Estimates from a network trained on simulations for real and hypothetical materials (not simulated directly):

Crystal, Symmetry, Theory, Solar absorptance at zero transmittance [%]
AcCdAg3Bi2Pd9, "P4/mmm, No. 123", ML-DFT (r2SCAN), 39
ZnScO, "R-3, No. 148", ML-DFT (r2SCAN), 48
HfBe2, P6/mmm, ML-DFT (r2SCAN), 40
BaMgRh2Si2, "P4mm, No. 99", ML-r²SCAN+rVV10, 51
Ho3Ru2Si4, "C2/m, No. 12", ML-DFT (r2SCAN), 49
EuYbSi4As7, "P63/mmc, No. 194", ML-DFT (r2SCAN), 66
ScAg4, "I4/mmm, No. 139", ML-DFT (r2SCAN), 40
CrPd3, "Pm-3m, No. 221", ML-DFT (r2SCAN), 31
Sc3Pd20Sn6, "Fm-3m, No. 225", ML-DFT (r2SCAN), 40
Cr2HfS4, "P-31m, No. 162", ML-DFT (r2SCAN), 64
Pd2PtSi, "F-43m, No. 216", ML-DFT (r2SCAN), 34
Sc4RuGa3, "P4/mmm, No. 123", ML-DFT (r2SCAN), 44
CaSc2Au2, I4/mmm, ML-DFT (r2SCAN), 45
Zr3Co3CuGe2, "P-62m, No. 189", ML-DFT (r2SCAN), 46
Ca2Cu7La, "P-4m2, No. 115", ML-DFT (r2SCAN), 33
Sc3GeN, "Cmcm, No. 63", ML-DFT (r2SCAN), 55